amorphous Ba39Ni61 by ML-r²SCAN (remark: a learned potential made the glass; the modulus is about 15% above a fully relaxed glass's) -> elastic modulus 27.1 GPa
orthorhombic barium manganate (BaMnO4) (space group P212121, No. 19), (001) surface plane, from the bulk band edges by ML-r²SCAN+U -> valence band maximum below the vacuum level 5.40 eV
VZn3/Si(110) Schottky contact by ML-r²SCAN with HSE06 band edges (remark: this method failed a lab check) -> n-type Schottky barrier height 0.47 eV
Ti0.48Hf0.38Nb0.14Ox glass by ML-r²SCAN (remark: a learned potential made the glass) -> static relative permittivity 24.2
cubic AlAs(110)/hexagonal GaN(0001)B junction, lattice match 3 by ML-r²SCAN+rVV10 (remark: this method failed a lab check) -> work of separation (WoS) 1.97 J m⁻²
trigonal BeZrN2 (space group P3m1, No. 156) by ML-HSE06 -> optical dielectric constant 6.72
(041) orthorhombic Y4SiTe3 surface (space group Cmmm, No. 65) by ML-RPBE -> RPBE ΔE_ads(*C) 2.62 eV
monolayer WS2 on Ti3C2Cl2 by ML-r²SCAN+rVV10 -> unrelaxed work of separation W_sep 0.29 J m⁻²
orthorhombic CaSnO3(001)/trigonal SiO2(01-11) junction by ML-r²SCAN+rVV10 (remark: this method failed a lab check) -> work of separation (WoS) 2.27 J m⁻²
monoclinic Ba2CoSbO6 (space group C2/m, No. 12) by ML-HSE06 -> optical dielectric constant 4.39
Se0.5Te0.31Ta0.12P0.07 glass by ML-r²SCAN+rVV10 (remark: a learned potential made the glass) -> elastic modulus 19.5 GPa
1L-GeSe in contact with ZrSiSe by ML-r²SCAN+rVV10 -> unrelaxed work of separation W_sep 0.35 J m⁻²
monoclinic LiLuBi4As2O13 (space group Cc, No. 9) by ML-r²SCAN+U -> bulk modulus B0 80 GPa
hexagonal gallium nitride (GaN) (space group P63mc, No. 186), silicon-for-gallium substitution by an ML model of the study of a defect (r²SCAN, against HSE06's band edges) (remark: further charges may be stable) -> E_f(defect) at EF = (EV + EC)/2 for the most favorable chemical potentials -0.62 eV
rhombohedral Ta14MgSe2 (space group R-3, No. 148), Mg_Ta + Ta_Mg antisite pair, charge: 0 by ML-r²SCAN -> formation energy of a close antisite pair 0.39 eV
1L-SnO in contact with Cu(100) by ML-r²SCAN+rVV10 -> unrelaxed work of separation W_sep 1.24 J m⁻²
monoclinic Fr2CoF6 (space group C2/m, No. 12) by ML-r²SCAN+U -> hole effective mass mh* 13.5 m_0
4H-SiC covered by amorphous La0.7Hf0.3ON0.43 by ML-r²SCAN with hybrid band edges (remark: a learned potential made the glass; this method failed a lab check) -> conduction band offset (La0.7Hf0.3O1N0.43 relative to 4H-SiC) -0.02 eV
orthorhombic Sn2ClF3 (space group C2221, No. 20) by ML-r²SCAN -> hole effective mass mh* 1.59 m_0
CuBr (space group P4/nmm), (001) surface, from the bulk band edges by ML-HSE06 -> valence band maximum below the vacuum level 5.80 eV
monoclinic Ba3Pd4Al7 (space group C2/m, No. 12) by ML-r²SCAN -> formation energy from the elements -0.56 eV/atom
PbHf0.5Ge0.5O3/Ba0.5Ca0.5GeO3 on K0.5Ag0.5TaO3(001) by an ML model of a dielectric-dependent hybrid+SOC (remark: this method failed a lab check) -> valence band offset (PbHf0.5Ge0.5O3 relative to Ba0.5Ca0.5GeO3) 0.73 eV
BaTe4 (space group I4/mmm) by ML-r²SCAN -> resistivity ρ at 300 K 47 μΩ-cm
amorphous Sb47P39S14 by ML-r²SCAN (remark: a learned potential made the glass) -> static relative permittivity 32.7
SiOSe (space group P213) by ML-r²SCAN -> κL (avg., isotopically pure, 300 K, r2SCAN-BTE) 1.90 W m-1 K-1
tetragonal LiBrF4 (space group I-4, No. 82) by ML-r²SCAN -> predicted Eg 3.81 eV
amorphous SiO2/HfO2 with a dipole layer of P oxide (10.9×10¹⁴ cations/cm²) by ML-r²SCAN (remark: a learned potential made the glass; this method failed a lab check; the HfO2 is largely crystalline) -> threshold voltage shift ΔVth -0.478 V
SiC (space group P63mc), Ti on Si's site by ML-DD-RSH-CAM (remark: further charges may be stable) -> acceptor ionization energy (-1/0) 3.18 eV
ZrZn/ZnO(10-10) Schottky contact by ML-r²SCAN -> interface energy -1.62 J m⁻²
triclinic Cu6Mg2Si (space group P-1, No. 2) by ML-r²SCAN, from the Fermi surface -> direction-averaged plasma frequency 6.03 eV
orthorhombic Ga4O5 (space group Pnma, No. 62) by ML-r²SCAN -> electron band mass 0.79 m_0
hexagonal AlRhZrO5 (space group P63mc, No. 186) by ML-HSE06 -> optical dielectric constant 4.56